HgRe2O2F6 (C2/m, monoclinic) was studied in ML-r2SCAN, where its reflectance (633 nm) equals 51 %. Within ML-r²SCAN+U, Fe2Co2Bi3F19 (Pnma) is found to have a hydrostatic bulk modulus of 42 GPa.